formula  space group  system  theory  remark  result
Gd4Sc6Ga3O18  Pc  at 300 K  ML-r²SCAN  -  isotopically pure lattice thermal conductivity 2.9 W m⁻¹ K⁻¹
amorphous silicon lutetium oxide (Lu/(Si+Lu) = 0.13)  -  -  ML-r²SCAN  a learned potential made the glass  ε(0) 4.9
ZnBS2  P21/c  interstitial H  an ML model of the study of a defect (r2SCAN, against HSE06's band edges)  further charges may be stable  defect formation energy E<sub>f</sub> (E<sub>F</sub> at midgap, most favorable chemical potentials) 1.4 eV
NbNi<sub>3</sub>  I4/mmm, No. 139  -  ML-PBEsol + spin-orbit coupling  -  resistivity ρ at 300 K 12 μΩ cm
ordered ZnSnAs<sub>0.5</sub>P<sub>1.5</sub>  C2, No. 5  Pd<sub>Sn</sub>  ML-r2SCAN with HSE06 band edges  further charges may be stable  (0/-) thermodynamic transition level above the valence band edge 0.6 eV
amorphous ZnGaAlO<sub>x</sub> (Zn:Ga:Al = 57:25:18)  -  -  ML-r2SCAN+rVV10  a learned potential made the glass  energy of formation -2.0 eV per atom
Ag<sub>2</sub>SnTeS<sub>2</sub>  Imm2, No. 44  In<sub>Sn</sub>  ML-r2SCAN+rVV10 with HSE06 band edges  further charges may be stable  (0/-) thermodynamic transition level above the valence band edge 0.1 eV
Ge3H12NLiO8P2  P-1  -  ML-r2SCAN+rVV10  -  K<sub>0</sub> 19 GPa
amorphous SiO2/HfO2 with an oxide layer of 75% Ge and 25% Ti  -  -  ML-r²SCAN  a learned potential made the glass; this method failed a lab check; the HfO2 is largely crystalline  ΔV<sub>T</sub> -0.07 V
Th<sub>2</sub>Au(01-12)  P-3m1, No. 164  -  ML-r²SCAN  -  workfunction 3.3 eV
BaSn<sub>2</sub>As<sub>2</sub>  P4/mmm, No. 123  Va<sub>As</sub><sup>0</sup>, As-rich limit  ML-r²SCAN  -  formation enthalpy 1.3 eV
AsIO4  C2/c  -  ML-HSE06  -  predicted bandgap 3.7 eV
MgTiO<sub>3</sub>  R-3, No. 148  Mg/Ti site exchange, charge: 0  ML-r²SCAN  -  energy required to interchange two atoms on nearby lattice sites 1.4 eV
YV<sub>2</sub>Zn<sub>4</sub>  I4/mmm, No. 139  -  ML-r²SCAN  -  K<sub>0</sub> 97 GPa
junction between GaP<sub>0.75</sub>As<sub>0.25</sub> and Al<sub>0.1875</sub>Ga<sub>0.8125</sub>As<sub>0.75</sub>P<sub>0.25</sub>, coherently strained to (001)-oriented GaAs  -  -  ML-HSE06 + spin-orbit coupling  this method failed a lab check  hole barrier from GaAs<sub>0.25</sub>P<sub>0.75</sub> into Al<sub>0.1875</sub>Ga<sub>0.8125</sub>As<sub>0.75</sub>P<sub>0.25</sub> 0.0 eV
AgTaMoO<sub>6</sub>  P-31c, No. 163  -  ML-r²SCAN  -  hole effective mass 1.1 m_e
La<sub>2</sub>CuAu<sub>2</sub>  C2/m, No. 12  -  ML-r²SCAN  -  predicted bandgap 0.0 eV
Pd(001) in contact with Zr-ended aluminium diboride-type ZrB<sub>2</sub>(0001)  -  -  ML-r2SCAN+rVV10  this method failed a lab check  work of separation (WoS) 5.6 J m-2
C2/m MgV2O6(201) on P42/mmc PtS(110), fit 3  -  -  ML-r2SCAN+rVV10 with HSE06 band edges  -  hole barrier from MgV<sub>2</sub>O<sub>6</sub> into PtS -3.0 eV
NaAmSe<sub>2</sub>  R-3m, No. 166  -  ML-r²SCAN  -  K<sub>0</sub> 38 GPa
Gd<sub>2</sub>(CN<sub>2</sub>)NCl(010)  Cmmm, No. 65  -  ML-r²SCAN  -  ionization potential (IP) 5.3 eV
rhombohedral Ni<sub>3</sub>S<sub>2</sub>(10-11) on tetragonal LaCuOS(001)  -  -  ML-r2SCAN+rVV10 with HSE06 band edges  this method failed a lab check  n-type Schottky barrier 2.3 eV
La<sub>3</sub>Ge<sub>7</sub>  Cmmm, No. 65  -  ML-r²SCAN  -  predicted bandgap 0.0 eV
film of hexagonal Ta<sub>3</sub>AlC<sub>2</sub>(0001) on hexagonal WC(11-20)  -  -  ML-r2SCAN+rVV10  this method failed a lab check  work of interfacial separation 5.7 J m-2
Ir<sub>4</sub>Cu<sub>2</sub>B<sub>3</sub>(011)  Amm2, No. 38  -  ML-r²SCAN  -  E<sub>surf</sub> 2.2 J m-2
RuB<sub>2</sub>  P6/mmm, No. 191  -  ML-r2SCAN, quasi-harmonic to first order  -  mean linear thermal expansion coefficient at 300 K from r2SCAN 7 ×10⁻⁶ K⁻¹
amorphous Mg–N–H (58 at.% Mg, 19 at.% N and 23 at.% H, mass density 2.288 g cm⁻³)  -  -  ML-r²SCAN  a learned potential made the glass  ε(0) 12
tetragonal Sn(110) on trigonal Tm<sub>2</sub>O<sub>2</sub>S(0001)  -  -  ML-r2SCAN+rVV10 with HSE06 band edges  this method failed a lab check; 4f levels left out  n-type Schottky barrier 1.9 eV
cubic SrCl<sub>2</sub>(111)/orthorhombic Al<sub>4</sub>CO<sub>4</sub>(110)  -  -  ML-r2SCAN+rVV10 with HSE06 band edges  -  hole barrier from SrCl<sub>2</sub> into Al<sub>4</sub>CO<sub>4</sub> -1.2 eV
SrTi<sub>4</sub>(VO<sub>4</sub>)<sub>6</sub>  R-3, No. 148  -  ML-HSE06 + spin-orbit coupling  -  average electron effective mass 1.9 m_e
Ru(0001) in contact with CrB-type NbB(010)  -  -  ML-r2SCAN+rVV10  this method failed a lab check  work of separation (WoS) 5.1 J m-2
Cu<sub>2</sub>ZnIn<sub>2</sub>S<sub>5</sub>  Cm, No. 8  In<sub>Zn</sub>, in the growth regime where the defect forms most readily  ML-r2SCAN with HSE06 band edges  further charges may be stable  defect formation enthalpy with the Fermi energy at midgap 0.1 eV